# Surrogate-model predictions for known or invented materials (not first-principles results)

| crystal | symmetry | method | vibrational free energy F_vib at T = 100 K [meV per atom] |
|---|---|---|---|
| KTl3Mo2O8 | P6_3mc, hexagonal | ML-r2SCAN meta-GGA | 43.4 |
| RbCa2Fe4Ge2As3O20 | P-1, triclinic | ML-r2SCAN+U | 69.3 |
| AlMoO4 | P-1, triclinic | ML-r2SCAN meta-GGA | 81.2 |
| Mg3CoF8 | C222, orthorhombic | ML-r2SCAN+U | 56.1 |
| AgCoGeS4 | I-4, tetragonal | ML-r2SCAN+rVV10 | 35.8 |
| Pd16Cu7 | I-43m, cubic | ML-r2SCAN meta-GGA | 22.0 |
| Cu2AlGaTe2S2 | C2, monoclinic | ML-r2SCAN+rVV10 | 29.2 |
| AgAlO2 | R-3m, rhombohedral | ML-r2SCAN meta-GGA | 71.6 |
| Cs3PO4 | P63 | ML-r2SCAN meta-GGA | 51.5 |
| Ba3RaLa2Nb2O12 | R-3, rhombohedral | ML-r2SCAN meta-GGA | 44.9 |
| La2FeTiO6 | P21/c | ML-r2SCAN+U | 54.3 |
| CB2O5 | P2_1/c, monoclinic | ML-r2SCAN meta-GGA | 135.7 |